Formula; Symmetry; System; Theory; ΔE_f without atomic relaxation [eV]
Gd2 O6 W1; P2_12_12_1; neutral O vacancy (VO), O-rich; ML-r²SCAN; 6.1